crystal & symmetry & theory & remark & result \\
\hline
Pnma HfSi(001) on I41/amd SrCu2O2(100) & - & ML-r2SCAN+rVV10 with HSE06 band edges & this method failed a lab check & electron barrier height 1.16 eV \\
RhSn2 on SiGe(001) & - & ML-r2SCAN with HSE06 band edges & this method failed a lab check & electron barrier height 0.79 eV \\
FeSr$_{2}$AsO$_{6}$ & #99 & ML-r2SCAN+U & - & hole effective mass 1.15 mₑ \\
CdCu$_{3}$SiIrRh$_{2}$ & #12 & ML-DFT-r2SCAN & - & shear modulus G 64 GPa \\
Al$_{3}$ZnO$_{5}$ & #6 & ML-DFT-r2SCAN & - & shear modulus G 89 GPa \\
Pb(111) on ZnAl2O4(001) (spinel structure) & - & ML-r2SCAN+rVV10 & this method failed a lab check & work of separation (WoS) 0.44 J m-2 \\
Sn$_{3}$PdLa$_{4}$ & #25 & ML-DFT-r2SCAN & - & ρ(300 K) 116 uOhm cm \\
V3Cd on amorphous HfO2 & - & ML-DFT-r2SCAN & a learned potential made the glass & work of separation W$_{sep}$ without relaxation 1.57 J m-2 \\
2L-PdPS & - & ML-r2SCAN+rVV10 & this method failed a lab check & interlayer separation energy 0.440 J m-2 \\
S6Ge & Amm2 & ML-DFT-r2SCAN & - & estimated band gap E$_{g}$ 1.93 eV \\
I4/m Ti5Te4(100) on P-62m CaAgP(10-10) & - & ML-r2SCAN+rVV10 with HSE06 band edges & this method failed a lab check & electron barrier height 0.16 eV \\
gadolinium orthogallate (GdGaO$_{3}$) & #62 & ML-r2SCANh & - & ε(0) 19.8 \\
K2(NF3)8P3F3 & P21/m & ML-DFT-HSE06 & - & estimated band gap E$_{g}$ 7.19 eV \\
CdNb$_{28}$Ta$_{8}$S$_{30}$ & #25 & ML-DFT-r2SCAN & - & estimated band gap E$_{g}$ 0.00 eV \\
Y5Ge2Bi & I4/mcm & ML-DFT-r2SCAN & - & intraband plasma frequency 1.85 eV \\
CuAu (101) on top of Sr-terminated SrSnO$_{3}$ (010) & - & ML-r2SCAN+rVV10 & this method failed a lab check & work of separation (WoS) 0.82 J m-2 \\